compound, space group, system, functional, energy to exchange two nearby atoms [eV]
ZnAgPAuS4, "Pmc2_1, orthorhombic", "Ag_Zn + Zn_Ag antisite pair, charge: 0", ML-DFT (r2SCAN), 0.19
AlAs, P63mc, "Al and As on each other's sites, charge: 0", ML-DFT (r2SCAN), 4.96
CaNb4O10, "Pmm2, orthorhombic", "Ca_Nb + Nb_Ca antisite pair, charge: 0", ML-r2SCAN+U, 1.98
Ca3ZnPtO6, "P-1, triclinic", "Ca_Zn + Zn_Ca antisite pair, charge: 0", ML-DFT (r2SCAN), 1.03
V12ZnGe3, Pmmm, "Zn and Ge on each other's sites, charge: 0", ML-DFT (r2SCAN), 0.14
Hf6Zr3Ta2N6O6, Cc, "Hf and Zr on each other's sites, charge: 0", ML-DFT (r2SCAN), -0.30
PdCo6Tl5, "Cmmm, orthorhombic", "Tl_Pd + Pd_Tl antisite pair, charge: 0", ML-DFT (r2SCAN), 0.27
Ba3ReN4H, "I4/mcm, tetragonal", "N_Re + Re_N antisite pair, charge: 0", ML-DFT (r2SCAN), 6.69